Output of a DFT surrogate for materials that may not exist (not first-principles results):

Within ML-r2SCAN, Hf3AgO(100) [Pm-3m, cubic] is found to have a surface energy of 1.56 J/m2. The (100) surface of Na4(C2S6)3 [P21/c] (from the bulk band edges) was studied in ML-HSE06, where its valence band maximum below the vacuum level equals 6.02 eV. Al4B amorphous alloy was studied in ML-r2SCAN (remark: a learned potential made the glass), where its ΔE_form equals 0.08 eV atom⁻¹. Within an ML model of a dielectric-dependent hybrid + spin-orbit coupling, a SrGe0.25Sn0.75O3/Pb0.5Sr0.5HfO3 heterostructure (substrate: KTa0.5Nb0.5O3(001)) (remark: this method failed a lab check) is found to have a VBO (first layer − the second layer) of -1.29 eV. Within ML-r2SCAN+rVV10, Na3Sr3AlP4(10-10) [P6_3mc, hexagonal] is found to have a valence band maximum below the vacuum level of 2.57 eV. Within ML-HSE06, NaVMoO6 [P6_3/mmc, hexagonal] is found to have an electronic part of the relative permittivity (εel) of 4.42. Within ML-r2SCAN+rVV10, Cu(001) on ZnWO4(010) (wolframite structure) (remark: this method failed a lab check) is found to have a work of separation of 0.92 J/m2. Within ML-r2SCAN+rVV10 and HSE06, C2H10F10N2Ra2 [P4/mbm] is found to have an electronic part of the relative permittivity (εel) of 2.20. a Si0.625Ge0.34375Sn0.03125/Sn0.03125Si0.96875 heterostructure (substrate: Si0.5Ge0.5(001)) was studied in ML-HSE06 + spin-orbit coupling (remark: this method failed a lab check), where its VBO (first layer − the second layer) equals 0.18 eV. Within ML-r2SCAN, VMnCAs [P-3m1, trigonal] is found to have a shear modulus of 89 GPa. A dilute Al solute in β-Co was studied in ML-r2SCAN, where its heat of solution with respect to the pure elemental solute equals -0.96 eV. Within ML-HSE06, SrBi3As2RuO5 [I4mm, tetragonal] is found to have an estimated bandgap of 0.00 eV. Ta2ZrFe3 [R-3m, rhombohedral] was studied in ML-r2SCAN, where its shear modulus equals 84 GPa. Within ML-r2SCAN+rVV10 with HSE06 band edges, Al(001) bonded to Nb2O5(110) is found to have an n-SBH of 0.42 eV. Within ML-r2SCAN+U, Sr2CrCo4Ru3O14 [Cm] is found to have an estimated bandgap of 0.22 eV. Within ML-r2SCAN+rVV10, Y4SbTeSe2 [P2/m, monoclinic] is found to have an unscreened plasma frequency of 3.77 eV.